These calculated values have been blurred a little, so none is exact.

Going by approximate r²SCAN+rVV10 with HSE06 band edges, the CBO (top layer relative to the bottom layer) for a magnesium thioaluminate/Mo$_{0.5}$W$_{0.5}$S$_{2}$ van der Waals heterostructure should be about 1.2 eV.
The CBO (top layer relative to the bottom layer) for a PtTeS/hafnium diselenide van der Waals heterostructure, according to approximate r²SCAN+rVV10 with HSE06 band edges, is about -0.78 eV.
The approximate r²SCAN+rVV10 with HSE06 band edges functional places the CBO (top layer relative to the bottom layer) for a lead iodide/Mo$_{0.5}$W$_{0.5}$Te$_{2}$ van der Waals heterostructure at about -0.60 eV.
For a MoSSe/Mo$_{0.25}$W$_{0.75}$Te$_{2}$ van der Waals heterostructure, the CBO (top layer relative to the bottom layer) at the approximate r²SCAN+rVV10 with HSE06 band edges level of theory is 0.0 eV.
Estimated CBO (top layer relative to the bottom layer) for a tin diselenide/Sb$_{2}$Te$_{2}$Se van der Waals heterostructure (remark: unreliable, as it has next to no gap) (approximate r²SCAN+rVV10 with HSE06 band edges): about -0.58 eV.
Turning to WTe2 on PtS2, the approximate r²SCAN+rVV10 with HSE06 band edges CBO (top layer relative to the bottom layer) amounts to 0.6 eV.
The predicted CBO (top layer relative to the bottom layer) for a HfSSe/tungsten ditelluride van der Waals heterostructure (remark: unreliable, as it has next to no gap), using approximate r²SCAN+rVV10 with HSE06 band edges, is -1.2 eV.
According to approximate r²SCAN+rVV10 with HSE06 band edges, the CBO (top layer relative to the bottom layer) for a WTeS/platinum disulfide van der Waals heterostructure equals 0.00 eV.
Within approximate r²SCAN+rVV10 with HSE06 band edges, the CBO (top layer relative to the bottom layer) for a bismuth oxyiodide/In2Se3-oct van der Waals heterostructure comes to 0.69 eV.
